# Learned estimates of DFT results for materials that may not exist (not calculations)

IrLaSiP(110) surface in P4/nmm
functional: ML-DFT-r2SCAN
WF: 3.6 eV

GaAu6Sb2(0001) surface in P3
functional: ML-r2SCAN+rVV10
WF: 4.7 eV

GaPtTiMg(311) surface in F-43m
functional: ML-DFT-r2SCAN
WF: 3.8 eV

La2Pd4ZnSi3 in Pc, (010) surface
functional: ML-DFT-r2SCAN
WF: 3.8 eV